Surrogate-model predictions for materials that may not exist (not first-principles results)

ZrFe6Al6 (Immm), (0 1 0) surface by ML-r2SCAN → electron work function 4.41 eV
P63/mmc Ru(10-10) on Pm-3m CsHgF3(100) by ML-r2SCAN+rVV10 (remark: this method failed a lab check) → work of separation 2.29 J m-2
Ru(0001) coating on KBr(110) by ML-r2SCAN+rVV10 (remark: this method failed a lab check) → work of separation 0.58 J m-2
Yb2Au2Cd (P4/mbm) by ML-r2SCAN → B_0 67 GPa
glassy (La2O3)0.653(TiO2)0.347 by ML-r2SCAN with HSE06's shift (remark: a learned potential made the glass; this method failed a lab check) → estimated optical band gap (Tauc) 4.69 eV
Cu5Mg6 (Immm), (0 1 1) surface by ML-LDA → electron work function 3.77 eV
Ba12PtAu5 (C2/m) by ML-r2SCAN+rVV10 → B_0 13.6 GPa
Al4C2SeS (I-4), Y replacing Al by ML-HSE06 (remark: further charges may be stable) → (0/-1) acceptor level above the valence band 2.65 eV
Al4HfSe8 (P2/m) by ML-r2SCAN+D4 → shear modulus of elasticity 19.0 GPa
a-Ti0.8Nb0.2O2.1/Si interface by ML-r2SCAN with hybrid band edges (remark: a learned potential made the glass; this method failed a lab check) → electron tunneling barrier 0.12 eV
Ho2BO2 (I4/mmm), (301) surface by ML-r2SCAN → electron work function 2.60 eV
Cs4FeH4Au (P21), temperature: 300 by ML-r2SCAN+rVV10 → isotropic average of the lattice thermal conductivity tensor at room temperature without isotopic disorder (phonon Boltzmann equation, r2SCAN meta-GGA) 0.56 W/m·K
largely disordered MoCa on a-HfO2 by ML-r2SCAN (remark: a learned potential made the glass; this method failed a lab check) → WF_eff 3.34 eV
Y2ZrSe5 (P42/nmc) by ML-r2SCAN → electronic part of the relative permittivity at the r²SCAN level 10.0
Tl3PmS3 (P21/m), Mg replacing Pm, at the allowed chemical potentials that minimize its formation energy by ML-r2SCAN+rVV10 with HSE06 band edges (remark: further charges may be stable) → formation energy (E_F = E_g/2) 0.27 eV
As impurity in Ni at T = 600 K by ML-r2SCAN → GB segregation free energy -0.63 eV
1L-WS2 contacted by CoSi2(111) by ML-r2SCAN+rVV10 → work per unit area to rigidly separate the interface 0.36 J m-2
RbLaMgSe3 (P-31m) by ML-r2SCAN+rVV10 → hole effective mass m_h* 1.59 m0
Fm-3m Rb2PtCl6(110) on R-3m KLuS2(10-14), fit 4 by ML-r2SCAN+rVV10 (remark: this method failed a lab check) → work of separation 0.28 J m-2
glassy (Al2O3)0.477(ZrO2)0.234(SrO)0.203(Y2O3)0.086 by ML-r2SCAN+rVV10 (remark: a learned potential made the glass) → Young's modulus E 116 GPa
La6Zr2TaGe8Ir3 (P4/mmm) by ML-r2SCAN → B_0 96 GPa
V12Rh3Ga (Pmmm), (001) surface by ML-r2SCAN → electron work function 4.25 eV
1L-GeSe contacted by Fe(100) by ML-r2SCAN+rVV10 with HSE06 band edges (remark: this method failed a lab check) → E_c − E_F at the interface 0.92 eV
HfFeAl5 (Cmmm) by ML-r2SCAN → electron-phonon resistivity at 300 K 24.1 μΩ-cm